Machine-learning estimates, not calculations

LaSn3(110) with an ErMg(110) overlayer by ML-predicted r2SCAN+rVV10 => ideal work of separation 2.06 J m⁻²
Ca(001) on ZnO(11−20) (wurtzite structure) by ML-predicted r2SCAN+rVV10 (remark: this method failed a lab check: a work of adhesion's change between two substrates) => ideal work of separation 1.81 J m⁻²